Estimates, from a fitted model

Columns: ML-estimated formation enthalpy [eV per atom]; ML-estimated bulk modulus K [GPa]; ML-estimated volume per atom [Å³]; ML-estimated thermal conductivity [W/(cm K)]; ML-estimated Debye temperature Θ_D [K]
Sr0.04Ba1.84Ta15O32: -2.96 152 12.5 0.026 398
Na3MoP3: -0.48 27.9 23 0.024 273
SrMg(CO3)2 [R-3c, No. 167]: -2.43 81 11.4 0.031 485
ordered Si0.5Sn0.5O2: -2.50 133 11.6 0.20 571
Pb0.95Ba0.05O1.968: -1.02 135 14.1 0.069 291
Ge3Ni2: -0.25 135 14.4 0.34 354
AgYbCl4: -1.87 29.0 25 0.0079 165
Ba6Lu3Al3GeO17: -3.37 119 15.1 0.019 385